# Machine-learning estimates for materials that may not exist (not simulated directly)

Q: What does ML-r²SCAN+rVV10 with HSE06 band edges give for a film of InGaN2(100) [wurtzite (11-20)] on ScVO4(100)?
A: The valence band offset ΔE_v (positive if lower in ScVO4) is 2.34 eV.

Q: What does ML-HSE06 hybrid DFT give for Si15H10F2Se (space group #2)?
A: The estimated electronic band gap is 2.44 eV.

Q: What does ML-r2SCAN meta-GGA give for ordered Si1.5Sn1.5GeIr (space group #160)?
A: The incompressibility is 102 GPa.

Task: estimate the ML-r2SCAN meta-GGA result for Mg3Cu9Ir2Au6 (space group #125).
Answer: incompressibility 145 GPa